# Predictions of a model fitted to DFT for known or invented materials (not simulated directly)

[ML-r2SCAN meta-GGA] a-SiO₂/a-HfO₂ interface with U–Dy oxide interlayer (cation ratio 75:25) (remark: a learned potential made the glass; this method failed a lab check; the HfO2 is largely crystalline): ΔVth = -0.186 V
[ML-DFT (PBEsol)] La₂Pd₂Pt₆P (space group Amm2): incompressibility = 174 GPa